Properties predicted by machine learning for materials that may not exist (not first-principles results):

formula & space group & method & remark & predicted minimum direct band gap [eV] \\
\hline
Nb3Cd2TeAu7I2 & P63mc, #186 & ML-r2SCAN+rVV10 & - & 0.61 \\
CdZn(CN$_{2}$)$_{2}$ & I$\bar{4}$2d & ML-HSE06 hybrid DFT & - & 4.62 \\
CsCe$_{5}$S$_{8}$ & I$\bar{4}$ & ML-HSE06 hybrid DFT & - & 2.55 \\
Sr11CaCd3Se12O3 & P1 & ML-HSE06 hybrid DFT & - & 2.97 \\
Tl$_{3}$YSc$_{2}$Se$_{6}$ & C2/m & ML-r2SCAN+rVV10 & - & 1.54 \\
TlHgICl$_{2}$ & P2$_{1}$/m & ML-r2SCAN+rVV10 & - & 2.56 \\
BaScMn$_{2}$F$_{11}$ & P4/nmm & ML-r2SCAN+U & - & 1.93 \\
Ag$_{3}$B$_{7}$O$_{13}$Br & F$\bar{4}$3c & ML-r2SCAN meta-GGA & - & 0.58 \\
Ra$_{4}$Al$_{2}$Ga$_{6}$Si$_{3}$GeS$_{24}$ & P1 & ML-r2SCAN meta-GGA & - & 3.20 \\
Li2Sr4MgIrO6F6 & I4/mmm & ML-HSE06 hybrid DFT & - & 1.74 \\
SrScAgSe2S & Cmcm & ML-r2SCAN meta-GGA & - & 1.53 \\
Na4O3 & R-3m & ML-r2SCAN meta-GGA & - & 2.01 \\
BaPd5O11 & P21/c & ML-r2SCANh & - & 1.49 \\
NaEr3O5 & Pna21 & ML-GW (G0W0@r2SCAN) & 4f levels left out & 6.14 \\
Ga$_{4}$SnO$_{8}$ & P2/m & ML-r2SCAN+rVV10 & - & 2.73 \\
HfW$_{4}$S$_{8}$ & P6$_{3}$/mmc & ML-r2SCAN meta-GGA & - & 0.91 \\